Surrogate-model predictions

formula & system & functional & defect-pair binding energy for Sb_C(+1) + Sr_Si(0) → Sb_C–Sr_Si(+1) [eV] \\
\hline
3C-SiC & antimony on the carbon site next to strontium on the silicon site & ML-predicted HSE06 & 1.15 \\